## ScPd/ZnTe(001) metal-semiconductor junction
ML-r2SCAN results
specific interface energy γ_i: 0.1 J/m^2

## a-B₂O₃ on SiGe
ML-r²SCAN with hybrid band edges results
remark: a learned potential made the glass; this method failed a lab check
band offset CBM(B₂O₃) − CBM(SiGe): 4.2 eV

## P41212 TeO2(100) on P42/nmc HfO2(100)
ML-r²SCAN+rVV10 with HSE06 band edges results
band offset VBM(TeO₂) − VBM(HfO₂): 0.7 eV

## K₁₈Sr₃Se₈S₄ in Fddd, no. 70
ML-r²SCAN+rVV10 results
average electron effective mass: 0.4 m0